Surrogate-model predictions

Within ML-estimated r2SCAN+rVV10, tetragonal TiAl$_{3}$(112) deposited on tetragonal Nb$_{5}$Si$_{3}$(101) is found to have an interfacial work of separation of 3.53 J/m2.

Within ML-estimated r2SCAN+rVV10, B1 ThSe(100) deposited on antifluorite K$_{2}$S(110) (remark: this method failed a lab check: work of separation) is found to have an interfacial work of separation of 0.47 J/m2.

Al$_{3}$Sc(111)/brookite-structured TiO$_{2}$(110) was studied in ML-estimated r2SCAN+rVV10 (remark: this method failed a lab check: a work of adhesion's change between two substrates), where its interfacial work of separation equals 1.6 J/m2.

Within ML-estimated r2SCAN+rVV10, Ni(111)/CaMoO$_{4}$(112) (remark: this method failed a lab check: a work of adhesion's change between two substrates) is found to have an interfacial work of separation of 0.99 J/m2.

face-centered cubic Au(110) deposited on cubic FeCo(110) was studied in ML-estimated r2SCAN+rVV10, where its interfacial work of separation equals 3.31 J/m2.

Within ML-estimated r2SCAN+rVV10, hexagonal Hf$_{5}$Al$_{3}$N(0001) deposited on tetragonal BaS$_{3}$(100) (remark: this method failed a lab check: work of separation) is found to have an interfacial work of separation of 3.86 J/m2.

Within ML-estimated r2SCAN+rVV10, tetragonal TiGa$_{3}$(112) deposited on tetragonal SrMoO$_{4}$(101) (remark: this method failed a lab check: work of separation) is found to have an interfacial work of separation of 0.66 J/m2.

Within ML-estimated r2SCAN+rVV10, P42/mnm TaO2(110) on R-3c AlF3(10-14) (remark: this method failed a lab check: work of separation) is found to have an interfacial work of separation of 1.2 J/m2.

Within ML-estimated r2SCAN+rVV10, Ag(001) on WC-ended W2C(110) (ζ-Fe2N structure) (remark: this method has passed no lab check, and failed one on pairs that react) is found to have an interfacial work of separation of 2.37 J/m2.

Within ML-estimated r2SCAN+rVV10, pyrochlore Bi$_{2}$Ru$_{2}$O$_{7}$(100) deposited on tetragonal NbP(001) is found to have an interfacial work of separation of 4.01 J/m2.

Within ML-estimated r2SCAN+rVV10, cubic LaSn$_{3}$(111) deposited on orthorhombic ZrPtGe(001) is found to have an interfacial work of separation of 2.36 J/m2.

Within ML-estimated r2SCAN+rVV10, Fm-3m Cu(111) on P63/mmc Pt2B(10-10) is found to have an interfacial work of separation of 3.26 J/m2.

Within ML-estimated r2SCAN+rVV10, cubic LaRu$_{2}$(110) deposited on TiSi$_{2}$(021) (Cmcm) is found to have an interfacial work of separation of 4.13 J/m2.

hexagonal close-packed Lu(10-11) deposited on body-centered cubic Nb(110) was studied in ML-estimated r2SCAN+rVV10, where its interfacial work of separation equals 3.21 J/m2.

face-centered cubic Pb(111) deposited on A15 W(111) was studied in ML-estimated r2SCAN+rVV10, where its interfacial work of separation equals 3.15 J/m2.

Within ML-estimated r2SCAN+rVV10, Cu(111)/LiYF$_{4}$(101) (remark: this method failed a lab check: a work of adhesion's change between two substrates) is found to have an interfacial work of separation of 0.43 J/m2.

Within ML-estimated r2SCAN+rVV10, Fd-3m TiW(110) [bcc (110)] on P63/mmc Ti2AlC(0001) is found to have an interfacial work of separation of 4.49 J/m2.

Within ML-estimated r2SCAN+rVV10, hexagonal SrPd$_{5}$(0001) deposited on cementite-type Cr$_{3}$C(010) is found to have an interfacial work of separation of 5.15 J/m2.

Within ML-estimated r2SCAN+rVV10, TiAl3-type NbGa$_{3}$(101) deposited on cubic Laves phase MgCu$_{2}$(110) is found to have an interfacial work of separation of 3.22 J/m2.

Within ML-estimated r2SCAN+rVV10, monoclinic Y$_{2}$SiO$_{5}$(11-1) deposited on cubic PbTe(111) is found to have an interfacial work of separation of 0.66 J/m2.

hexagonal HfB$_{2}$(11-20) deposited on cubic CoGa(111) was studied in ML-estimated r2SCAN+rVV10, where its interfacial work of separation equals 4.52 J/m2.

SiO$_{2}$(100) (I-42d) deposited on cubic Y$_{2}$Ti$_{2}$O$_{7}$(110) was studied in ML-estimated r2SCAN+rVV10, where its interfacial work of separation equals 1.87 J/m2.

hexagonal Sc$_{5}$Ge$_{3}$(10-11) deposited on rhombohedral TlBiTe$_{2}$(0001) was studied in ML-estimated r2SCAN+rVV10 (remark: this method failed a lab check: work of separation), where its interfacial work of separation equals 1.18 J/m2.

Within ML-estimated r2SCAN+rVV10, CuPd(110)/CoSi(110) (remark: this method has passed no lab check, and failed one on pairs that react) is found to have an interfacial work of separation of 3.57 J/m2.